We used a machine-learned model to estimate what the named method would give for every value below; these are not calculations or measurements. Some random noise has been added.

For a system consisting of the Mo_i defect bound to the vacancy-centred BeV cluster in germanium, the estimated HSE06 sequential binding energy (energy with which the preformed neutral cluster holds one further neutral interstitial) is 3.3 eV.
Applied to the complex formed when the Ni_i defect joins the In2V complex in Ge (Fd-3m), estimated HSE06 gives the sequential binding energy (energy with which the preformed neutral cluster holds one further neutral interstitial) as about 2.4 eV.
Note that the estimated HSE06 incremental interstitial binding energy for an extra Na atom between lattice sites attached to the Se4V cluster in Ge (Fd-3m) (remark: all defects neutral) is about 2.3 eV.
The estimated HSE06 pairwise binding energy for the Ni interstitial as a nearest neighbour of the Pd_i defect in SiGe (remark: all defects neutral) is about 0.7 eV.
Property: neutral-pair binding energy (positive when the pair is more stable than its separate neutral parts); system: SiGe (F-43m) containing the Ge vacancy and one Li atom in place of a host Ge atom as nearest neighbours; estimated HSE06 value: 2.18 eV.
The estimated HSE06 incremental binding energy (separate cluster and interstitial minus the combined complex, all neutral) for one Al atom in an interstitial position added to a vacant site bordered by two C in substitutional positions in silicon is 6.27 eV.
Our estimated HSE06 estimate of the pair binding energy (energy of the isolated neutral defects minus that of the neutral pair) for a defect pair in SiGe (F-43m) with substitutional Mg on the Ge site next to the Zn_i defect is about 2.2 eV.
In the case of the Pd-on-Si substitution in the first coordination shell of an interstitial Ru atom in SiGe, ordered as zinc blende (the real alloy is random), the binding energy (separated minus paired, all defects neutral) from estimated HSE06 is about 1.8 eV.
Estimated HSE06 | a pair of adjacent defects in SiGe comprising one Sb atom in place of a host Si atom and interstitial Zr (remark: all defects neutral) | binding energy | 0.12 eV
